Every entry in this file is a machine-learned estimate of what the listed functional would return, not a calculated or measured result. Some random noise has been added.

For Ta(110) in contact with BaO(110) across an interface containing hydrogen at a dose of 1.4e15 cm^-2 (remark: this method failed a lab check: a work of adhesion's change between two substrates), the relaxed work of separation (impurity left on the energetically preferred surface) at the ML-estimated r²SCAN+rVV10 level of theory is 1.0 J/m^2.
The ML-estimated r²SCAN+rVV10 value of the interfacial work of separation for a layer of Ta(110) on a substrate of polar orthorhombic hafnia-type HfO$_{2}$(110) with an amount of sulfur equivalent to 1.00 ML sandwiched between them (remark: this method failed a lab check: a work of adhesion's change between two substrates) is about 0.7 J/m^2.
Note that the ML-estimated r²SCAN+rVV10 relaxed work of adhesion for the Ba(110)/TiC(110) stack with 11.4 atoms/nm² of phosphorus between the layers (remark: this method has passed no lab check, and failed one on pairs that react) is 1.7 J/m^2.
The relaxed separation energy per unit area that ML-estimated r²SCAN+rVV10 assigns to Pd(111) on corundum-type In$_{2}$O$_{3}$(11$\bar{2}$0) with titanium at an areal density of 13.1 nm^-2 where the two meet (remark: this method failed a lab check: a work of adhesion's change between two substrates) is 4.0 J/m^2.
ML-estimated r²SCAN | Ag(001) deposited over 9.3e14 fluorine atoms per square centimetre on SnO$_{2}$(110) (remark: not checked against measurements) | relaxed separation work | 1.28 J/m^2
According to ML-estimated r²SCAN+rVV10, the relaxed work of adhesion for Ni(111) on Pt-terminated PtCoO$_{2}$(0001) with 4.2 atoms/nm² of carbon trapped beneath the film (remark: this method has passed no lab check, and failed one on pairs that react) equals about 5.08 J/m^2.
Our ML-estimated r²SCAN estimate of the work of separation for a film of Au(001) on ZnF$_{2}$(110) with a sheet density of 4.8e14 boron atoms per cm² at the interface (remark: not checked against measurements) is 0.22 J/m^2.
In the case of the K(110)/B-terminated Ta$_{2}$B(001) interface with 2.29 ML of chlorine (remark: not checked against measurements), the relaxed work of separation from ML-estimated r²SCAN is about 0.1 J/m^2.
The relaxed work of separation obtained with ML-estimated r²SCAN+rVV10 for Sb(0001) deposited over 2.4e14 atoms/cm² of hydrogen on Sr-terminated SrMoO$_{3}$(001) (remark: this method has passed no lab check, and failed one on pairs that react) is 0.8 J/m^2.
